Estimates for ideal, clean interfaces

compound, functional, remark, result
CaCN2(01-12) (R-3m) on SrWO4(001) (I4_1/a), ML-estimated r2SCAN+rVV10, -, ideal work of separation (W_sep) 0.72 J/m²
TaC(100) (Fm-3m) on TiSi2(111) (Fddd), ML-estimated r2SCAN+rVV10, -, ideal work of separation (W_sep) 1.63 J/m²
I4/mmm MoSi2(001) on P4/mmm MnAl(001), ML-estimated r2SCAN+rVV10, -, ideal work of separation (W_sep) 3.85 J/m²
TbTe(100) (Fm-3m) on ThNiSn(100) (F-43m), ML-estimated r2SCAN+rVV10, this method failed a lab check: work of separation, ideal work of separation (W_sep) 1.25 J/m²
Mo3Si(100) (Pm-3n) on InSe(0001) (P-6m2), ML-estimated r2SCAN+rVV10, this method failed a lab check: work of separation, ideal work of separation (W_sep) 1.78 J/m²
PtGe(001) (Pnma) on BaSiN2(010) (Cmce), ML-estimated r2SCAN+rVV10, this method failed a lab check: work of separation, ideal work of separation (W_sep) 0.73 J/m²
Fd-3m Fe3O4(111) on P-6m2 WC(11-20), ML-estimated r2SCAN+rVV10, -, ideal work of separation (W_sep) 3.58 J/m²
Nb3Pt(110) (Pm-3n) on Cu2SnTe3(010) (Imm2), ML-estimated r2SCAN+rVV10, -, ideal work of separation (W_sep) 2.45 J/m²
CdP2(100) (Pna2_1) on AlGaN2(010) (Pmc2_1) [wurtzite (10-10)], ML-estimated r2SCAN+rVV10, -, ideal work of separation (W_sep) 1.47 J/m²
CoGa3(100) (P4_2/mnm) on RhSi(110) (P2_13), ML-estimated r2SCAN+rVV10, -, ideal work of separation (W_sep) 2.63 J/m²
Hf2Ge(101) (I4/mcm) on HfTe2(0001) (P-3m1), ML-estimated r2SCAN+rVV10, -, ideal work of separation (W_sep) 0.92 J/m²
Im-3m W(111) on Fm-3m KF(100), ML-estimated r2SCAN+rVV10, this method failed a lab check: work of separation, ideal work of separation (W_sep) 0.7 J/m²
Zr5Ge3(10-10) (P6_3/mcm) on BAs(110) (F-43m), ML-estimated r2SCAN+rVV10, this method failed a lab check: work of separation, ideal work of separation (W_sep) 3.28 J/m²
NbN(10-11) (P-6m2) on Ba2ZnN2(001) (I4/mmm), ML-estimated r2SCAN+rVV10, this method failed a lab check: work of separation, ideal work of separation (W_sep) 1.85 J/m²
LaMg3(100) (Fm-3m) on RuP2(101) (Pnnm), ML-estimated r2SCAN+rVV10, this method failed a lab check: work of separation, ideal work of separation (W_sep) 2.72 J/m²
Fm-3m Co2FeSi(111) on P-3m1 Nd2O3(0001), ML-estimated r2SCAN+rVV10, this method failed a lab check: work of separation, ideal work of separation (W_sep) 2.43 J/m²
Cmcm TiSi2(010) on Fm-3m YPo(100), ML-estimated r2SCAN+rVV10, -, ideal work of separation (W_sep) 1.91 J/m²
I4/mcm Ta5Si3(110) on R-3 Mo3Te4(01-12), ML-estimated r2SCAN+rVV10, -, ideal work of separation (W_sep) 2.26 J/m²
TaN(10-11) (P-6m2) on AgAuF4(101) (I4/mcm), ML-estimated r2SCAN+rVV10, this method failed a lab check: work of separation, ideal work of separation (W_sep) 4.67 J/m²
Lu(0001) (P6_3/mmc) on MgPd(111) (Pm-3m), ML-estimated r2SCAN+rVV10, -, ideal work of separation (W_sep) 3.44 J/m²
Pm-3m TmIn3(110) on Pm-3m ErMg(110), ML-estimated r2SCAN+rVV10, -, ideal work of separation (W_sep) 2.16 J/m²
Fm-3m Al(111) on Pm-3m LaPb3(100), ML-estimated r2SCAN+rVV10, -, ideal work of separation (W_sep) 1.53 J/m²
Ag2ZnSnS4(001) (I-42m) on NaCl(100) (Fm-3m), ML-estimated r2SCAN+rVV10, -, ideal work of separation (W_sep) 0.42 J/m²
Im-3m V(100) on Pm-3m NdCd(110), ML-estimated r2SCAN+rVV10, -, ideal work of separation (W_sep) 2.81 J/m²
P-3m1 SnS2(0001) on P42/mnm GeO2(100), ML-estimated r2SCAN+rVV10, -, ideal work of separation (W_sep) 0.17 J/m²
BiFeO3(11-20) (R3c) on Zn3Mo2O9(001) (P2_1/m), ML-estimated r2SCAN+rVV10, -, ideal work of separation (W_sep) 0.96 J/m²
La(111) on HfO2(100) (polar orthorhombic hafnia structure), ML-estimated r2SCAN+rVV10, this method failed a lab check: a work of adhesion's change between two substrates, separation work 1.8 J/m²
Fm-3m Ag(111) on Pnma Ca2Si(001), ML-estimated r2SCAN+rVV10, this method failed a lab check: work of separation, ideal work of separation (W_sep) 1.47 J/m²
MgCO3(10−14) with a Li(110) overlayer, ML-estimated r2SCAN+rVV10, this method failed a lab check: a work of adhesion's change between two substrates, separation work 0.74 J/m²
TaNi2(001) (I4/mmm) on Mn2Au(001) (I4/mmm), ML-estimated r2SCAN+rVV10, -, ideal work of separation (W_sep) 3.72 J/m²
TbMg(110) (Pm-3m) on Ti5Si3(10-10) (P6_3/mcm), ML-estimated r2SCAN+rVV10, -, ideal work of separation (W_sep) 2.77 J/m²
CoGe(110) (C2/m) on Ta(110) (Im-3m), ML-estimated r2SCAN+rVV10, -, ideal work of separation (W_sep) 4.73 J/m²